Estimates for ideal, clean interfaces

{"formula": "Pm-3m SrHg(100)/C2/m AlWO4(20-1) interface", "xc": "ML-estimated r2SCAN+rVV10", "remark": "this method failed a lab check: work of separation", "work per unit area to separate the interface into two free surfaces [J/m²]": 2.33}